Machine-learning estimates (not first-principles results):

a-(Lu2O3)0.42(Bi2O3)0.35(Al2O3)0.23 by ML-r2SCAN+rVV10 (remark: a learned potential made the glass) → mass per unit volume 7.96 g cm⁻³
a-(SrO)0.326(HfO2)0.316(BaO)0.305(Al2O3)0.053 by ML-r2SCAN+rVV10 (remark: a learned potential made the glass) → mass per unit volume 5.93 g cm⁻³
a-(SnO2)0.494(In2O3)0.235(HfO2)0.272 by ML-r2SCAN+rVV10 (remark: a learned potential made the glass) → mass per unit volume 7.33 g cm⁻³
Fe63Co22Ta6B9 metallic glass by ML-r2SCAN (remark: a learned potential made the glass) → mass per unit volume 8.66 g cm⁻³
a-Ge22As4Se74 by ML-r2SCAN+rVV10 (remark: a learned potential made the glass) → mass per unit volume 4.15 g cm⁻³
a-Hf48In6Sb46 by ML-r2SCAN+rVV10 (remark: a learned potential made the glass) → mass per unit volume 10.27 g cm⁻³
a-(ZrO2)0.359(SnO2)0.315(ZnO)0.239(In2O3)0.087 by ML-r2SCAN+rVV10 (remark: a learned potential made the glass) → mass per unit volume 6.06 g cm⁻³
a-(BaO)0.737(Ga2O3)0.17(SiO2)0.094 by ML-r2SCAN+rVV10 (remark: a learned potential made the glass) → mass per unit volume 5.28 g cm⁻³